Predictions of a model fitted to DFT for real and hypothetical materials (not simulated directly).

MnLiCs2O4 (C222, no. 21) was studied in ML-HSE06, where its electronic permittivity equals 3.00.